Machine-learning estimates, not calculations

diamond cubic Si (Fd-3m), Fe atom at an interstitial site paired with a Fe interstitial
functional: ML-predicted HSE06
fixed-charge binding energy for Fe_i(0) + Fe_i(+1) → Fe_i–Fe_i(+1): 0.34 eV

4H-SiC (P63mc), B on Si's site next to Se on Si's site
functional: surrogate HSE06
neutral binding energy: 2.56 eV

m-HfO2, vacancy of O next to interstitial Li
functional: ML-predicted HSE06
complex binding energy, v_O(0) + Li_i(+1) → v_O–Li_i(+1): 0.69 eV

alpha-Al2O3 (R-3c), one F atom in an interstitial position adjacent to substitutional Zn on the Al site
functional: ML-estimated HSE06
binding energy of the complex formed via Zn_Al(0) + F_i(+1) → Zn_Al–F_i(+1): 0.46 eV